However they are worded, all statements below give machine-learned estimates of the named method's results, not calculations or measurements. Some random noise has been added.

The interstitial trapping energy (energy before capture minus energy after, neutral charge states throughout) for an extra Li atom between lattice sites trapped by a vacancy whose nearest neighbours include two Te in silicon, according to ML-HSE06, is about 1.4 eV.
Here the overall binding energy for a monovacancy with two Sb and two Zn substituted in its first shell in Si (remark: all defects neutral) is given by ML-HSE06 as 7.5 eV.
We report the ML-HSE06 pair binding energy (energy of the isolated neutral defects minus that of the neutral pair) for a complex of the Pd interstitial and a single Au interstitial at nearest-neighbour separation in Ge as about 0.8 eV.
ML-HSE06 puts the attachment energy (one extra neutral interstitial joining a neutral cluster, positive if bound) for the defect in silicon made by adding the vanadium interstitial to a monovacancy with two As substituted in its first shell at 2.9 eV.
